At the ML-r²SCAN with HSE06's shift level, a-Si0.53Nb0.44Al0.03O2.205 (remark: a learned potential made the glass; this method failed a lab check) shows an estimated Tauc gap of 4.60 eV.